## SrCa₂Ni₁₁Pt₈Rh₂ [I4mm, No. 107]
ML-r²SCAN results
Drude plasma energy ħΩ_p: 3.40 eV

## Ag-Ga compound Ag₃Ga₄ [C2/m, No. 12]
ML-r²SCAN results
Drude plasma energy ħΩ_p: 6.80 eV

## potassium titanium nitride K₂Ti₅N₇ [R3̄m, No. 166]
ML-r²SCAN results
Drude plasma energy ħΩ_p: 2.26 eV

## ScSi₅Zn₇ [P31m, No. 157]
ML-r²SCAN results
Drude plasma energy ħΩ_p: 3.79 eV

## yttrium chromium arsenide YCr₂As₃ [P6₃/mcm, No. 193]
ML-r2SCAN+rVV10, from the Fermi surface results
mean plasma frequency: 2.25 eV

## Ca₂Fe₇Ge₂Os₃ [P4/m, No. 83]
ML-r²SCAN results
Drude plasma energy ħΩ_p: 2.17 eV

## TlFeCo₂NiPd₇ [P4̄m2, No. 115]
ML-r²SCAN results
Drude plasma energy ħΩ_p: 4.84 eV

## Co3PdTe4 [P-42m]
ML-r²SCAN results
intraband plasma energy at the r2SCAN level: 2.15 eV